ML-r2SCAN gives hexagonal Pt6SbTi (space group P63/mmc) an energy of formation of -0.5 eV/atom.

ML-r2SCAN gives an orthorhombic FeNi5Pd12(0 4 1) slab (space group Cmmm) a work function of 4.7 eV.

ML-r2SCAN gives MgIn2Ga (space group R-3m) a plasma frequency of 8.8 eV.

ML-r2SCAN with HSE06's shift predicts that melt-quenched amorphous (TeO2)0.765(Al2O3)0.235 (remark: a learned potential made the glass; this method failed a lab check) has an estimated Tauc gap of 3.8 eV.

ML-r2SCAN gives cubic Fe16Hf3Nb8Ti3Zr6 (space group I-43m) an energy of formation of 0.0 eV/atom.

ML-r2SCAN predicts that TaAl3 on c-BN(001) has an interface energy of 3.2 J/m².

ML-r2SCAN+U and HSE06 predicts that La2FeMoO6 (space group P21/c) has a static permittivity of 27.

ML-HSE06 gives cubic Cl6Fr2S (space group Fm-3m) an estimated band gap of 3.2 eV.

ML-r2SCAN predicts that rhombohedral Ga3Sr3Zn2 (space group R-3m) has a bulk modulus of 39 GPa.

ML-r2SCAN+U gives tetragonal Ca10MnO20Ru4 (space group I4/mmm) an energy of formation of -2.5 eV/atom.

ML-r2SCAN gives orthorhombic AlSc3Si3 (space group Cmcm) a plasma frequency of 3.0 eV.

ML-r2SCAN+rVV10 predicts that Ti-terminated Ti2AlC (0001) covered by Rh (001) (remark: this method failed a lab check) has a work of separation of 6.4 J/m².

ML-r2SCAN gives tetragonal Al5AuS4Se4 (space group P-42m) an electronic permittivity by r2SCAN of 5.6.

ML-r2SCAN gives Zr26Ta4Ti4Mn3Rh (space group I4/mmm) an estimated band gap of 0.0 eV.

ML-HSE06 with spin-orbit coupling where it matters, averaged at 300 K, over all directions predicts that monoclinic CaO2Sb2Sc2Zn (space group P21) (carriers: both) has a mean hole mass in HSE06 of 0.26 mₑ.

ML-DD-RSH-CAM gives an O vacancy defect in monoclinic Bi4CuO9Zr (space group C2) (remark: further charges may be stable) a transition level above valence band (+1/0) of 3.0 eV.

ML-r2SCAN with HSE06 band edges predicts that interstitial In in hexagonal InO3Sc (space group P63cm) (at the defect's most favorable μ limit) (remark: further charges may be stable) has a formation energy with Fermi level in mid gap of 1.9 eV.

ML-r2SCAN predicts that hexagonal Cu5Pr3Ra2Rb4Sn3 (space group P63/mmc) has a bulk modulus of 20 GPa.

ML-HSE06 with spin–orbit coupling gives the In0.1875Al0.125Ga0.6875Sb/InxAl1−xAs (x = 0.5625) heterojunction, coherently strained to (001)-oriented GaAs0.5625P0.4375 (remark: this method failed a lab check) a hole barrier from the first layer into the second of 1.3 eV.

ML-r2SCAN+rVV10 gives amorphous Co82Hf18 oxide (remark: a learned potential made the glass) a Young's modulus of 117 GPa.

ML-r2SCAN+rVV10 gives Rb3Pb2USe6 (space group C2/m) (at 300 K) an isotopically pure lattice thermal conductivity of 1.0 W/(m K).

ML-r2SCAN predicts that amorphous Si54Ti26Ta20 oxide (remark: a learned potential made the glass) has a formation energy of -2.9 eV/atom.

ML-r2SCAN predicts that orthorhombic Cu2HfRu2Si4 (space group Cmmm) has an energy of formation of -0.5 eV/atom.

ML-r2SCAN with HSE06 band edges gives the Sc3Si5/AlGaN2 (10-10) metal-semiconductor junction (remark: this method failed a lab check) an electron barrier of 1.5 eV.